# Values estimated by a neural network for possibly hypothetical materials

We ran ML-HSE06 + spin-orbit coupling on Al0.875Ga0.125As0.5Sb0.5/In0.3125Al0.25Ga0.4375As0.25P0.75 on InP(001) (remark: this method failed a lab check) and found that its ΔEv (first layer relative to the second layer) is 0.25 eV.
When GaSb/MgS0.1875Se0.75Te0.0625 on a (001) ZnSe0.25Te0.75 substrate is calculated with ML-HSE06 + spin-orbit coupling (remark: this method failed a lab check), the ΔEv (first layer relative to the second layer) is 2.31 eV.
When In0.1875Ga0.8125As0.0625Sb0.9375/InAsP (P fraction 0.3125) on a (110) AlP0.1875Sb0.8125 substrate is calculated with ML-HSE06 + spin-orbit coupling (remark: this method failed a lab check), the ΔEv (first layer relative to the second layer) is 0.85 eV.
When In0.5Al0.5As0.125P0.875/In0.5625Ga0.4375As0.3125P0.6875 on a (110) GaAs substrate is calculated with ML-HSE06 + spin-orbit coupling (remark: this method failed a lab check), the ΔEv (first layer relative to the second layer) is -0.46 eV.
When In0.625Ga0.375Sb/InAs on In0.5625Al0.4375Sb(001) is calculated with ML-HSE06 + spin-orbit coupling (remark: this method failed a lab check), the ΔEv (first layer relative to the second layer) is 0.34 eV.
We ran ML-HSE06 + spin-orbit coupling on Al0.625Ga0.375As0.1875Sb0.8125/GaAsSb (Sb fraction 0.8125) on a (001) GaSb substrate (remark: this method failed a lab check) and found that its ΔEv (first layer relative to the second layer) is -0.31 eV.
We ran ML-HSE06 + spin-orbit coupling on InGaAs (In fraction 0.8125)/Al0.6875Ga0.3125As0.6875Sb0.3125 on a (001) In0.75Al0.25As substrate (remark: this method failed a lab check) and found that its ΔEv (first layer relative to the second layer) is -0.05 eV.
When CdSSe (Se fraction 0.0625)/InP on a (110) InP substrate is calculated with ML-HSE06 + spin-orbit coupling (remark: this method failed a lab check), the ΔEv (first layer relative to the second layer) is -0.86 eV.